formula & symmetry & case & functional & remark & result \\
\hline
amorphous Si76Ta18Y6 oxynitride with 39% N & - & - & ML-hybrid DFT (HSE06) & a learned potential made the glass & estimated gap with tail states 3.42 eV \\
ordered Mg₀.₇₅Zn₀.₂₅S(010) surface & No. 31 & from the bulk band edges & ML-r2SCAN+rVV10 & - & ionization energy 6.81 eV \\
amorphous B83Ti17 oxide & - & - & ML-r2SCAN+rVV10 & a learned potential made the glass & density 2.23 g/cm3 \\
Cs₂MnTe₂ & No. 72 & - & ML-r2SCAN+rVV10 & - & estimated band gap 2.45 eV \\
Cu₈Mn₇O₁₆Pd & No. 2 & - & ML-hybrid DFT (HSE06) & - & high-frequency dielectric constant 6.24 \\
CrO₄Sr & No. 141 & - & ML-r2SCAN+U & - & shear modulus G 23.6 GPa \\
Al3La on amorphous ZrO2 with 4.5 O/nm² between them & - & - & ML-DFT (r2SCAN) & a learned potential made the glass & unrelaxed W_sep 3.02 J m-2 \\
ordered In₀.₈₇₅Al₀.₁₂₅As & No. 216 & V_In, in the growth that favours it most & ML-r2SCAN with HSE06 band edges & further charges may be stable & formation energy with the Fermi level at midgap 2.37 eV \\
Cr(110) on ScN(001) (rock salt structure) & - & - & ML-r2SCAN+rVV10 with HSE06 band edges & - & electron injection barrier -0.37 eV \\
ILi₂O₆Sc & No. 148 & - & ML-DFT (r2SCAN) & - & bulk modulus B0 120 GPa \\
AgF₆MnRu & No. 163 & - & ML-DFT (r2SCAN) & - & effective mass of electrons 7.4 m₀ \\
In(101)/LiYF₄(112) & - & - & ML-r2SCAN+rVV10 & this method failed a lab check & reversible work per unit area to separate the interface into two free surfaces 0.28 J m-2 \\